Surrogate-model predictions

HfO2 (space group Pca21), mobile interstitial Al in charge state -1, polar orthorhombic
functional: ML-estimated r2SCAN
rate-limiting migration barrier: 1.52 eV

NiSi (space group Pnma), substitutional Li on the Si sublattice diffusing with a Si vacancy, orthorhombic
functional: ML-estimated r2SCAN
migration barrier: 1.6 eV

zinc-blende ZnTe, Zr(i)^+2
functional: ML-estimated r2SCAN
migration barrier: 1.45 eV

fluorite CaF2, mobile interstitial Te, q = +6
functional: ML-predicted HSE06
kinetic barrier to long-range diffusion: 3.37 eV

HfSiO4 (space group I41/amd), vacancy-mediated Te_O (V_O partner) in charge state 0, zircon-type
functional: estimated r2SCAN
migration barrier: 4.51 eV

hexagonal La2O3, interstitial S atoms with charge 0
functional: surrogate r2SCAN
migration barrier: 0.9 eV

Si (space group Fd-3m), vanadium migration by the interstitial mechanism, diamond-cubic, charge +1
functional: ML-estimated r2SCAN
migration barrier: 1.26 eV

CdTe (space group F-43m), interstitial titanium diffusion, zinc-blende, charge +2
functional: ML-HSE06
rate-limiting migration barrier: 1.04 eV

WSe2, Ga in interstitial configuration in charge state +1, bulk 2H
functional: ML-predicted r2SCAN
kinetic barrier to long-range diffusion: 1.32 eV

wurtzite AlN, Mo_Al–V_Al pair with charge 0
functional: surrogate r2SCAN
migration energy: 3.13 eV

HfZrO4 (space group Pc), Cr atom at an interstitial site [0], ordered ferroelectric
functional: ML-predicted HSE06
long-range migration barrier: 1.71 eV

TiN (space group Fm-3m), Al substituting N and migrating via a N vacancy, rock-salt
functional: ML-estimated r2SCAN
migration barrier: 3.92 eV